Output of a DFT surrogate for possibly hypothetical materials (not calculations)

Compound & Functional & Remark & ΔE$_{f}$ [eV per atom] \\
\hline
amorphous Ge32As24Ga4S40 & ML-r2SCAN+rVV10 & a learned potential made the glass & -0.1 \\
a-Si$_{0.19}$C$_{0.19}$N$_{0.38}$H$_{0.24}$ (2.621 g/cm3) & ML-r2SCAN+rVV10 & a learned potential made the glass & -0.6 \\
a-SiO$_{2}$-Sc$_{2}$O$_{3}$-Nb$_{2}$O$_{5}$ (molar ratio 76.5:13.6:9.9) & ML-r2SCAN+rVV10 & a learned potential made the glass & -3.1 \\
amorphous Si81Zn13Ge6 oxide & ML-r2SCAN+rVV10 & a learned potential made the glass & -2.8 \\
amorphous Ga93Hf7 oxide & ML-r2SCAN+rVV10 & a learned potential made the glass & -2.2 \\
Mo$_{81}$Hf$_{11}$Co$_{4}$Si$_{4}$ metallic glass & ML-r²SCAN & a learned potential made the glass & 0.2 \\
amorphous SiO$_{2}$-doped ZrO$_{2}$ (13 mol% SiO$_{2}$) & ML-r2SCAN+rVV10 & a learned potential made the glass & -3.6 \\
amorphous Ca45Ti35B11Ga9 & ML-r²SCAN & a learned potential made the glass & 0.1 \\
a-B$_{2}$O$_{3}$-Al$_{2}$O$_{3}$-MgO (molar ratio 59.1:14.8:26.1) & ML-r2SCAN+rVV10 & a learned potential made the glass & -2.7 \\
amorphous B65H23Mg12 at 1.960 g/cm³ & ML-r2SCAN+rVV10 & a learned potential made the glass & 0.0 \\
Fe$_{32}$B$_{30}$Co$_{28}$W$_{10}$ metallic glass & ML-r²SCAN & a learned potential made the glass & 0.0 \\
a-Al$_{2}$O$_{3}$-In$_{2}$O$_{3}$-SiO$_{2}$ (molar ratio 49.1:23.3:27.6) & ML-r2SCAN+rVV10 & a learned potential made the glass & -2.8 \\
a-Se$_{67}$In$_{18}$Si$_{12}$As$_{3}$ & ML-r2SCAN+rVV10 & a learned potential made the glass & -0.4 \\
a-B$_{0.65}$N$_{0.07}$H$_{0.28}$ (1.439 g/cm3) & ML-r2SCAN+rVV10 & a learned potential made the glass & 0.0 \\
a-MgO-TiO$_{2}$-Nb$_{2}$O$_{5}$ (molar ratio 69.7:27.7:2.6) & ML-r2SCAN+rVV10 & a learned potential made the glass & -3.1 \\
a-Zn$_{0.55}$In$_{0.28}$Sn$_{0.17}$O$_{1.31}$ & ML-r2SCAN+rVV10 & a learned potential made the glass & -1.7 \\
a-Si$_{0.1}$C$_{0.3}$N$_{0.37}$H$_{0.23}$ (2.577 g/cm3) & ML-r2SCAN+rVV10 & a learned potential made the glass & -0.4 \\
a-Ge$_{52}$Ga$_{22}$Te$_{20}$Sb$_{6}$ & ML-r2SCAN+rVV10 & a learned potential made the glass & 0.0 \\
amorphous Si60Ni34Sn6 oxide & ML-r2SCAN+rVV10 & a learned potential made the glass & -2.6 \\
amorphous Nb50Ti28Y22 oxide & ML-r2SCAN+rVV10 & a learned potential made the glass & -3.2 \\
a-Se$_{66}$Te$_{20}$Sb$_{14}$ & ML-r2SCAN+rVV10 & a learned potential made the glass & 0.0 \\
Co$_{79}$Zr$_{14}$W$_{7}$ metallic glass & ML-r²SCAN & a learned potential made the glass & 0.1 \\
Sr$_{38}$As$_{28}$La$_{27}$Si$_{7}$ metallic glass & ML-r2SCAN+rVV10 & a learned potential made the glass & -0.8 \\
amorphous Y44Al44W12 oxide & ML-r2SCAN+rVV10 & a learned potential made the glass & -3.4 \\
amorphous Co32B46Te22 & ML-r²SCAN & a learned potential made the glass & 0.1 \\
Fe$_{70}$B$_{18}$Zr$_{12}$ metallic glass & ML-r²SCAN & a learned potential made the glass & 0.0 \\
a-Al$_{2}$O$_{3}$-SiO$_{2}$-TiO$_{2}$ (molar ratio 49.3:46.3:4.5) & ML-r2SCAN+rVV10 & a learned potential made the glass & -3.1 \\
amorphous Mo62P38 oxide & ML-r2SCAN+rVV10 & a learned potential made the glass & -2.3 \\
a-Mg$_{0.63}$Y$_{0.31}$Si$_{0.06}$O$_{0.69}$N$_{0.35}$ & ML-r2SCAN+rVV10 & a learned potential made the glass & -2.4 \\
amorphous Sb60Ga40 oxide & ML-r2SCAN+rVV10 & a learned potential made the glass & -1.7 \\
amorphous Si4Se75Te21 & ML-r2SCAN+rVV10 & a learned potential made the glass & 0.1 \\
amorphous Fe30Co46P24 & ML-r²SCAN & a learned potential made the glass & -0.2 \\